Surrogate-model predictions

When Zr substituting for Al and a single Cr interstitial on neighbouring sites in corundum (Al2O3) is calculated with surrogate HSE06 (remark: shallow levels aren't counted), the energy of the 0/-1 transition above the valence band top is 7.01 eV.
When the N_O-Sc_Hf pair in monoclinic HfO2 is calculated with ML-HSE06 (remark: shallow levels aren't counted), the transition level above valence band (+5/+4) is 0.36 eV.
When a beryllium atom occupying a silicon site paired with yttrium on the silicon site in quartz (SiO2) [P3221] is calculated with estimated HSE06 (remark: shallow levels aren't counted), the location of ε(-1/-2) above the valence band edge is 3.73 eV.
When a Be atom occupying a Si site paired with an O_Si substitution in 4H-SiC is calculated with surrogate HSE06 (remark: shallow levels aren't counted), the ε(0/-1) referenced to the valence band edge is 1.58 eV.